formula; space group; case; theory; remark; result
triclinic RbSiAsH2O6; P-1; -; ML-r2SCAN; -; mean electron mass 0.5 electron masses
SrZr0.5Hf0.5O3/LaInO3 heterojunction grown on BaTiO3(001); -; -; an ML model of a dielectric-dependent hybrid + SOC; this method failed a lab check; hole barrier from the first layer into the second -0.7 eV
InP0.6875Sb0.3125/InAs heterojunction grown on InP(001); -; -; ML-HSE06 + SOC; this method failed a lab check; hole barrier from the first layer into the second 0.2 eV
monoclinic magnesium molybdate (MgMoO4); C2/m; oxygen-site fluorine (F_{O}); ML-HSE06; further charges may be stable; transition level above valence band (+1/0) 3.5 eV
amorphous Dy0.6Sn0.4O1.7 on InGaAs2; -; -; ML-r2SCAN with hybrid band edges; "a learned potential made the glass; this method failed a lab check; 4f levels left out"; electron barrier 1.3 eV
Sr2Sb2RuO2Se2; I4/mmm; -; ML-r2SCAN; without LO-TO splitting; top optical phonon 534 cm⁻¹
triclinic Rb6InP3; P1; -; ML-r2SCAN; -; mean linear thermal expansion at 300 K 27 ppm/K
amorphous Ta0.83Y0.17O2.33; -; -; ML-r2SCAN+rVV10; a learned potential made the glass; Young's modulus 93 GPa